| Compound | Symmetry | Case | Method | Remark | (0/-) charge transition level above the VBM [eV] |
|---|---|---|---|---|---|
| Na3AlF6 | Pna21, No. 33 | Al_{i} | ML-r2SCAN with HSE06 band edges | further charges may be stable | 8.38 |